ML-DFT (r2SCAN) gives a (111)-oriented BNiTa4 surface [P4/mcc, tetragonal] a DFT-r2SCAN adsorption energy of atomic fluorine of -2.49 eV.

ML-RPBE predicts that the (111) surface of InZr4S8 [F-43m] has a CO adsorption energy (RPBE) of -0.72 eV.